Surrogate-model predictions

Migration of the I(C)–V(C) pair in 4H-SiC (+1 charge state) was studied in surrogate HSE06, where its migration barrier equals 4.88 eV.